amorphous Hf57Na37Ta6 oxide
functional: ML-r²SCAN with HSE06's shift
remark: a learned potential made the glass; this method failed a lab check
estimated optical gap E$_{opt}$ from Tauc extrapolation: 5.35 eV

film of Mg$_3$Ru on a-SiO$_2$
functional: ML-r²SCAN
remark: a learned potential made the glass; this method failed a lab check
gate electrode EWF: 3.26 eV

YNb$_2$Fe$_9$ (space group R-3m), (0001) surface
functional: ML-r²SCAN
surface energy per unit area: 2.31 J/m²

amorphous Se$_{71}$Si$_{18}$As$_{11}$
functional: ML-r²SCAN
remark: a learned potential made the glass
low-frequency dielectric constant: 7.08

Sb(0001)–orthorhombic perovskite-structured SrHfO$_3$(001) interface
functional: ML-r²SCAN+rVV10
remark: this method failed a lab check
work of separation: 0.42 J/m²

CoTiTa$_2$O$_8$ (space group Immm)
functional: ML-HSE06, on the structure from r²SCAN+U
ε$_{inf}$: 5.22

amorphous Se$_{52}$Ge$_{24}$Ga$_{24}$
functional: ML-r²SCAN+D3
remark: a learned potential made the glass
estimated bandgap without tail states: 1.73 eV

film of TcTa on a-ZrO$_2$
functional: ML-r²SCAN
remark: a learned potential made the glass
rigid work of separation: 3.33 J/m²

Sc/GaN(000-1) contact
functional: ML-r²SCAN with HSE06 band edges
remark: this method failed a lab check
Schottky barrier Φ$_n$: 0.28 eV

Hf4Al6GaCu5Ru5 (space group P-1)
functional: ML-r²SCAN
plasma energy: 2.62 eV

Fe3Pt (space group Cm)
functional: ML-r²SCAN
plasma energy: 5.52 eV

CaLaNi2Pb2 (space group P-3m1)
functional: ML-r²SCAN
estimated energy gap: 0.00 eV